Please note that all values here are machine-learned estimates of the indicated method's results, not actual calculations or measurements. Some random noise has been added.

For reference, the estimated r²SCAN bulk-to-interface transfer energy (dopant energy at the best interface site minus that in the semiconductor) for a single Bi atom replacing Ge at the Ge(100) face beneath a layer of CaSi (remark: an idealized interface) is -1.1 eV.
The estimated r²SCAN functional places the segregation energy (dopant energy at the best interface site minus that inside the semiconductor) for the Ni3Sn4 (relaxed from COD 2106093)/Si(100) heterointerface hosting a single Sb atom replacing Si (remark: an idealized interface) at -0.9 eV.
At the estimated r²SCAN level, the interfacial dopant segregation energy for an extra Hf atom between lattice sites sitting between the Zr0.2Ti0.8O2 film and the Ge(100) surface (remark: an idealized interface; a learned potential made the glass) is -6.2 eV.
Using estimated r²SCAN, we find that the interface segregation energy for the Ti3Au/Ge(110) interface with the O interstitial (remark: an idealized interface) is -1.6 eV.
